Estimated by a model fitted to DFT

- hexagonal Re(0001) deposited on monoclinic Hf₂Te(001): ML-predicted r2SCAN+rVV10 interfacial work of separation 2.44 J m⁻²
- corundum-type Mg₄Nb₂O₉(0001) deposited on orthorhombic InS(010): ML-predicted r2SCAN+rVV10 interfacial work of separation 0.47 J m⁻²
- L10 NbIr(110) deposited on fcc Rh(110): ML-predicted r2SCAN+rVV10 interfacial work of separation 5.58 J m⁻²
- fcc Cu(110) deposited on orthorhombic Rb₂PtS₂(001): ML-predicted r2SCAN+rVV10 (remark: this method failed a lab check: work of separation) interfacial work of separation 0.53 J m⁻²